These calculated values have been blurred a little, so none is exact

Q: What does approximate HSE06 give for a B–C defect pair (B_Si–C_N) in sinoite (disilicon dinitride oxide) (remark: B_Si–C_N can rearrange into a lower defect)?
A: The binding energy (positive if they attract) (B_Si(0) + C_N(0) → B_Si–C_N(0)) is 0.47 eV.